LaFeCoB6W2 (Pmm2) was studied in ML-r²SCAN, where its zero point energy equals 73 meV/atom.

Within ML-r²SCAN, Cu2CdGeSe2S2 (Fmm2) is found to have a zero point energy of 31 meV/atom.

Within ML-r²SCAN, Ag2Al2TeS3 (C2) is found to have a zero point energy of 38 meV/atom.

Within ML-r²SCAN, CsLaSiO4 (P212121) is found to have a zero point energy of 66 meV/atom.

Within ML-r²SCAN, SrCa2Sc6O12 (P-3) is found to have a zero point energy of 63 meV/atom.

Within ML-r²SCAN, Ba3Bi(AlO3)3 (R-3) is found to have a zero point energy of 63 meV/atom.

Within ML-r²SCAN, Fr2Zn3S4 (Ibam) is found to have a zero point energy of 29 meV/atom.

Within ML-r2SCAN+U, Ba5Cr3O12F (P21) is found to have a zero point energy of 58 meV/atom.

AgZnGaS3 (Cm) was studied in ML-r2SCAN+rVV10, where its zero point energy equals 37 meV/atom.

CsIn(BH4)4 (Fddd) was studied in ML-r²SCAN, where its zero point energy equals 200 meV/atom.

Within ML-r2SCAN+rVV10, PIr4Au3S16 (P63) is found to have a zero point energy of 48 meV/atom.

Within ML-r²SCAN, Mg4GeSi (R-3m) is found to have a zero point energy of 39 meV/atom.

Ba3Lu2V2NiSnO14 (C2/m) was studied in ML-r²SCAN, where its zero point energy equals 61 meV/atom.

La(CN2)F (P21/m) was studied in ML-r²SCAN, where its zero point energy equals 88 meV/atom.

CsPrSc4Se8 (Imm2) was studied in ML-r2SCAN+rVV10, where its zero point energy equals 27 meV/atom.

Within ML-r²SCAN, Li5Mg3Be2As5 (I-4m2) is found to have a zero point energy of 48 meV/atom.